# A fitted model's guesses for possibly hypothetical materials (not first-principles results)

C₆O₂F₄ (space group P2₁/c), substitutional chlorine impurity at the fluorine site (ClF) | an ML model of the study of a defect (r2SCAN+rVV10, against HSE06's band edges) (remark: further charges may be stable) | energy of formation of the defect with the Fermi energy at the gap centre, in the growth limit that favours it 0.50 eV
CsReO4 (space group Pnma) | ML-r2SCAN | ΔHf -2.04 eV atom⁻¹